Estimated by a model fitted to DFT

| Compound | Symmetry | Case | Theory | Remark | 0/-1 level relative to the VBM [eV] |
|---|---|---|---|---|---|
| monoclinic HfO2 | P21/c | nearest-neighbor pair of a Li_i interstitial and a Cr atom at an interstitial site | surrogate HSE06 | shallow levels aren't counted | 5.24 |